A fitted model's guesses.

## CdMgSe2 (I-42d), at 300 K
ML-r2SCAN+rVV10 results
monoisotopic lattice thermal conductivity: 5.5 W/m·K

## orthorhombic rubidium radium cadmium arsenide Rb<sub>3</sub>Ra<sub>3</sub>CdAs<sub>5</sub> (Ibam, #72), temperature: 300 K
ML-DFT-r2SCAN results
monoisotopic lattice thermal conductivity: 0.59 W/m·K

## HgZnO2 (R-3m), at 300 K
ML-DFT-r2SCAN results
monoisotopic lattice thermal conductivity: 8.2 W/m·K

## monoclinic strontium zinc chloride Sr<sub>2</sub>ZnCl<sub>6</sub> (P2<sub>1</sub>/c, #14), temperature: 300 K
ML-r2SCAN+rVV10 results
monoisotopic lattice thermal conductivity: 0.77 W/m·K

## rhombohedral calcium titanium nitride CaTiN<sub>2</sub> (R-3m, #166)
ML-DFT-r2SCAN results
isotopically pure average lattice thermal conductivity at 300 K (r2SCAN, BTE): 5.8 W/m·K

## tetragonal Ba<sub>8</sub>Zr<sub>3</sub>Sb<sub>4</sub>O<sub>24</sub> (I4/mmm, #139), temperature: 300 K
ML-DFT-r2SCAN results
monoisotopic lattice thermal conductivity: 4.5 W/m·K

## hexagonal magnesium nickel oxide MgNiO<sub>2</sub> (P6<sub>3</sub>mc, #186), temperature: 300 K
ML-DFT-r2SCAN results
monoisotopic lattice thermal conductivity: 35 W/m·K

## LiIn5Se8 (F-43m)
ML-DFT-r2SCAN results
isotopically pure average lattice thermal conductivity at 300 K (r2SCAN, BTE): 2.32 W/m·K

## Ge2Si5As5 (P2/m), temperature: 300
ML-DFT-r2SCAN results
isotopically pure average lattice thermal conductivity at 300 K (r2SCAN, BTE): 22.2 W/m·K

## rhombohedral B<sub>3</sub>AsO<sub>6</sub> (R3, #146), temperature: 300 K
ML-DFT-r2SCAN results
monoisotopic lattice thermal conductivity: 4.5 W/m·K

## MoRuSrO6 (P312), 300 K
ML-DFT-r2SCAN results
monoisotopic lattice thermal conductivity: 3.13 W/m·K

## rhombohedral sodium terbium selenide NaTbSe<sub>2</sub> (R-3m, #166), temperature: 300 K
ML-r2SCAN+rVV10 results
monoisotopic lattice thermal conductivity: 3.8 W/m·K